Every entry in this file is a machine-learned estimate of what the listed functional would return, not a calculated or measured result. Some random noise has been added.

Going by ML-estimated r2SCAN, the interface segregation energy for the YIn3/Si(110) interface with Pt at an interstitial site (remark: an idealized interface) should be -2.8 eV.
If you need the interface segregation energy (referenced to the dopant inside the semiconductor, negative if the best interface site attracts it) for ZrGe2 (C49) on Si(001) with the Li_i defect at the interface (remark: an idealized interface), ML-estimated r2SCAN gives -0.62 eV.
For a system consisting of Al substituting for Si at the buried interface of Cu (fcc)-covered Si(110) (remark: an idealized interface), the ML-estimated r2SCAN interface segregation energy (referenced to the dopant inside the semiconductor, negative if the best interface site attracts it) is -1.2 eV.
Q: What is the ML-estimated r2SCAN interface segregation energy (lowest-energy interface site minus semiconductor bulk site) for the H interstitial in the interfacial region of CrGe/Si(111) (remark: an idealized interface)? A: about -1.46 eV.
Within the ML-estimated r2SCAN approximation, the segregation energy for an interstitial Na atom at the interface between VN and Si(110) (remark: an idealized interface) takes the value -1.9 eV.
What does ML-estimated r2SCAN give for the segregation energy (energy change on moving the dopant from inside the semiconductor to its most stable interface site) of B at an interstitial site at an interface site in the RhSi (FeSi type)/SiGe(001) stack (remark: an idealized interface)? -3.4 eV.
Our ML-estimated r2SCAN estimate of the best-site segregation energy for S substituting for Si at an interface site in the LaNi3 (relaxed from COD 1539220)/Si(111) stack (remark: an idealized interface) is -2.3 eV.
For an extra Ta atom between lattice sites at the junction of VPt3 (relaxed from COD 2311011) and SiGe(001) (remark: an idealized interface), ML-estimated r2SCAN gives the segregation energy (minimum dopant energy over interface sites minus its energy within the semiconductor) as about -3.02 eV.
